ML-r2SCAN predicts that amorphous SiO2–Y2O3–Ga2O3–GeO2 (47.6 mol% SiO2, 23.8 mol% Y2O3, 16.1 mol% Ga2O3, 12.6 mol% GeO2) (remark: a learned potential made the glass) has a DC dielectric constant of 10.4.
an ML model of a dielectric-dependent hybrid + SOC predicts that BaTiO3/PbHfO3, (001) orientation, at the in-plane lattice constant of KTaO3 (remark: this method failed a lab check) has a VBO (first layer relative to the second layer) of -0.49 eV.
ML-r²SCAN+rVV10 gives the Pt(111)/NiMnSb(111) interface (remark: this method failed a lab check) a work of separation of 3.81 J/m2.
ML-r²SCAN+rVV10 gives RbHfSe2 (P-1) a ΔHf of -1.49 eV per atom.
ML-r2SCAN gives a film of Pt3Sn on Si(111) an interfacial energy per unit area (γ_int) of -1.22 J/m2.
ML-r²SCAN with HSE06 band edges predicts that Li substituting for Hg (LiHg) in Mg2HgTe2Se (No. 8) (growth conditions giving the lowest defect formation energy) (remark: further charges may be stable) has a defect formation energy at mid-gap of 0.27 eV.
ML-DD-RSH-CAM with spin-orbit coupling predicts that TlAgS (No. 1) has a predicted band-gap energy of 1.23 eV.
ML-r2SCAN predicts that Ni2Ag2B4Pd3Rh4 (Cmmm) has a G-modulus of 67 GPa.
ML-r²SCAN+rVV10 with HSE06 band edges predicts that 1L SnO on a Rh(111) electrode (remark: this method failed a lab check) has an n-SBH of 1.81 eV.
ML-r2SCAN predicts that Co5Ir4 (No. 139) has a bulk elastic modulus of 254 GPa.
ML-r²SCAN+rVV10 gives amorphous ZrO2–Nb2O5 (85.7 mol% ZrO2, 14.3 mol% Nb2O5) (remark: a learned potential made the glass) a formation energy relative to the pure elements of -3.44 eV per atom.
ML-r²SCAN+U predicts that Ba2VOF6 (No. 9) has a predicted band-gap energy of 1.92 eV.
ML-r2SCAN gives neodymium vanadate (NdVO4) (No. 141) (temperature: 300 K) a lattice contribution to thermal conductivity in the isotopically pure limit of 9.1 W/(m K).
ML-r2SCAN predicts that the (301) surface of LaMn4Sb12 (Im-3) has a surface energy per unit area of 0.57 J/m2.
ML-HSE06 predicts that Sc2CoMnO6 (No. 14) (remark: without LO-TO splitting) has a highest-frequency Γ mode without LO–TO splitting of 680 cm⁻¹.
ML-r2SCAN gives the (20-1) surface plane of scandium pyrogermanate (Sc2Ge2O7) (No. 12) an E_vac − E_VBM of 7.64 eV.
ML-r2SCAN predicts that Ti3Si (No. 7) has a ΔHf of -0.53 eV per atom.
ML-r²SCAN+rVV10, quasi-harmonic to first order gives TlSCl (No. 14) a mean linear thermal expansion coefficient at 300 K from r2SCAN of 31.1 ppm/°C.
ML-PBEsol predicts that La14AlSn (P4/mmm) has a ΔHf of -0.14 eV per atom.
ML-r2SCAN predicts that Y3Mg2Zn2Pd3Au6(010) surface (No. 25) has a work function φ of 4.04 eV.
an ML model of a dielectric-dependent hybrid + SOC gives β-Al0.25In0.25Ga1.5O3/β-AlGaO3 on β-AlIn0.5Ga0.5O3(010) (remark: this method failed a lab check) a VBO (first layer relative to the second layer) of 0.01 eV.
ML-r2SCAN predicts that BaInSn4(100) surface (No. 216) has a surface energy per unit area of 0.37 J/m2.
ML-r2SCAN predicts that Cr2MnZnN (No. 38) has a resistivity ρ at 300 K of 66 micro-ohm cm.
ML-r2SCAN predicts that Y9Nb3ZnNi2Mo6 (Ibam) has a resistivity ρ at 300 K of 122 micro-ohm cm.
ML-HSE06 gives F substituting for S (FS) in ordered Hg0.5Cd0.5S (No. 33) (remark: further charges may be stable) an ε(+1/0) − Ev of 1.33 eV.
ML-r²SCAN+rVV10 with HSE06 band edges predicts that a ScPdSb(110)/CuAlS2(110) junction has a VBO (film relative to the substrate) of 1.56 eV.
ML-r²SCAN+rVV10 predicts that Cu2In2TeS3 (C2) has a ΔHf of -0.52 eV per atom.
ML-r2SCAN gives a dilute Ge solute in manganese (Mn) (No. 213) a solution energy relative to the elemental solute of -0.59 eV.
ML-r2SCAN predicts that amorphous Sb71Y20Al9 oxynitride with 27% N (remark: a learned potential made the glass) has an energy of formation (E_form) of -1.73 eV per atom.
ML-r²SCAN+rVV10 predicts that Au(001) on GaPO4(01−12) (berlinite structure) (remark: this method failed a lab check) has a work of separation of 0.59 J/m2.
ML-r²SCAN+rVV10 gives Rb2LiCl3F (No. 71) a ΔHf of -2.14 eV per atom.
ML-r2SCAN predicts that MgBi2Nb2O9(-211) surface (No. 2) has a surface energy per unit area of 0.84 J/m2.